Approximate values from a learned model.

When amorphous HfSiO₄ covered by Ta₃Cr is calculated with ML-r2SCAN (remark: a learned potential made the glass; this method failed a lab check), the effective work function is 4.1 eV.
When amorphous HfO₂ covered by crystalline Hf₃AlC₄ is calculated with ML-r2SCAN (remark: a learned potential made the glass; this method failed a lab check), the effective work function is 3.6 eV.
When amorphous HfO₂ covered by crystalline W₃NbC₄ is calculated with ML-r2SCAN (remark: a learned potential made the glass; this method failed a lab check), the effective work function is 4.2 eV.
We ran ML-r2SCAN on Sc3Ba on amorphous ZrO2 (remark: a learned potential made the glass; this method failed a lab check) and found that its effective work function is 3.5 eV.
When V3Mn on amorphous HfSiO4 is calculated with ML-r2SCAN (remark: a learned potential made the glass; this method failed a lab check), the effective work function is 4.1 eV.
When amorphous Al₂O₃ covered by crystalline Nb₃YN₄ is calculated with ML-r2SCAN (remark: a learned potential made the glass; this method failed a lab check), the effective work function is 3.7 eV.
We ran ML-r2SCAN on amorphous Al₂O₃ covered by crystalline AgIr, with 7 O/nm² at the interface (remark: a learned potential made the glass; this method failed a lab check) and found that its effective work function is 6.2 eV.
When amorphous ZrO₂ covered by Ca₃Ir, with 7 O/nm² at the interface is calculated with ML-r2SCAN (remark: a learned potential made the glass; this method failed a lab check), the effective work function is 3.6 eV.
When LuRu on amorphous HfO2 is calculated with ML-r2SCAN (remark: a learned potential made the glass; this method failed a lab check), the effective work function is 3.5 eV.
When amorphous ZrO₂ covered by crystalline W₃NbAl₄ is calculated with ML-r2SCAN (remark: a learned potential made the glass; this method failed a lab check), the effective work function is 3.8 eV.
When Sr3Mg on amorphous Al2O3 is calculated with ML-r2SCAN (remark: a learned potential made the glass; this method failed a lab check), the effective work function is 3.3 eV.
We ran ML-r2SCAN on amorphous HfSiO₄ covered by InSc (remark: a learned potential made the glass; this method failed a lab check) and found that its effective work function is 3.8 eV.
When amorphous ZrO₂ covered by Sn₃Ta, with 7 O/nm² at the interface is calculated with ML-r2SCAN (remark: a learned potential made the glass; this method failed a lab check), the effective work function is 4.5 eV.
We ran ML-r2SCAN on amorphous HfO₂ covered by Be₃W, with 2 O/nm² at the interface (remark: a learned potential made the glass; this method failed a lab check) and found that its effective work function is 3.8 eV.
When amorphous HfO₂ covered by La₃Ba is calculated with ML-r2SCAN (remark: a learned potential made the glass; this method failed a lab check), the effective work function is 3.2 eV.
We ran ML-r2SCAN on amorphous Al₂O₃ covered by Al₃Pt, with 2 O/nm² at the interface (remark: a learned potential made the glass; this method failed a lab check) and found that its effective work function is 3.7 eV.